ML-r2SCAN gives Li2GaFeRh4 in Fm-3m a plasma frequency of 5.53 eV.
ML-r2SCAN gives Ti3CoPt2 in P4/mmm a plasma frequency of 4.05 eV.
ML-r²SCAN, from the Fermi surface gives Y10ScAlSi8 in R3m a mean plasma frequency of 1.83 eV.
ML-r2SCAN gives Sc4MgCu3 in Pmmm a plasma frequency of 4.01 eV.
ML-r2SCAN predicts that VFeNb3 in C2/c has a plasma frequency of 3.48 eV.
ML-r2SCAN gives Ba4GeP in I41/amd a plasma frequency of 1.78 eV.
ML-r2SCAN predicts that SrNiRuB2 in I-4m2 has a plasma frequency of 2.06 eV.
ML-r2SCAN gives DyFeSi in P4/nmm a plasma frequency of 2.35 eV.